Neural-network predictions for real and hypothetical materials (not first-principles results).

| Formula | Space group | Method | Maximum Drude plasma frequency [eV] |
|---|---|---|---|
| Sc-Pd-Ga compound ScPd$_{3}$Ga | I4mm | ML-DFT-r2SCAN | 4.47 |
| La-Ni-Al compound La$_{2}$NiAl$_{7}$ | I4$_{1}$md | ML-DFT-r2SCAN | 3.09 |
| manganese iron phosphide (MnFe$_{3}$P$_{2}$) | Pm | ML-DFT-r2SCAN | 2.60 |
| niobium palladium germanide (NbPd$_{3}$Ge$_{2}$) | P4/mmm | ML-DFT-r2SCAN | 5.50 |
| Sr-Al-Zn-Pt compound Sr$_{3}$Al$_{4}$Zn$_{4}$Pt$_{7}$ | Cm | ML-DFT-r2SCAN | 4.66 |
| Hf-Nb-Mo compound Hf$_{3}$NbMo | C2/m | ML-DFT-r2SCAN | 4.25 |
| In-Ga-Bi compound InGa$_{3}$Bi | C2/c | ML-DFT-r2SCAN | 6.23 |
| scandium palladium germanide (ScPd$_{7}$Ge$_{2}$) | I4/mmm | ML-DFT-r2SCAN | 4.25 |
| scandium platinum silicide (ScPt$_{2}$Si$_{2}$) | C2/c | ML-DFT-r2SCAN | 3.65 |
| ZrTa4Nb6GeAs9 | P4/mmm | ML-DFT-r2SCAN | 4.27 |
| zirconium selenide (Zr$_{2}$Se) | P4/nmm | ML-r2SCAN+rVV10 | 3.71 |
| ScPd2Si2Sn | P-3m1 | ML-DFT-r2SCAN | 5.53 |
| Sr2Sc2Mn2Zn12Ag3 | P4mm | ML-DFT-r2SCAN | 3.88 |
| magnesium lanthanum germanide (MgLa$_{2}$Ge) | P2$_{1}$/m | ML-DFT-r2SCAN | 2.24 |
| Gd-Cu-Au compound GdCuAu | P-62m | ML-DFT-r2SCAN | 4.21 |
| magnesium palladium silicide (MgPd$_{7}$Si$_{2}$) | I4/mmm | ML-DFT-r2SCAN | 4.54 |